Estimated by a model fitted to DFT

| formula | symmetry | system | theory | result |
|---|---|---|---|---|
| rhombohedral LaAlO3 | R-3c | 1NN complex of substitutional Nb on the Al site with substitutional Si on the Al site | ML-HSE06 | binding energy (positive if they attract) (Fermi level at the conduction band's bottom) 0.14 eV |
| HfO2 | Pca21 | Ta on Hf's site next to interstitial Ni | estimated HSE06 | defect-pair binding energy for Ta_Hf(-5) + Ni_i(-2) → Ta_Hf–Ni_i(-7) 0.04 eV |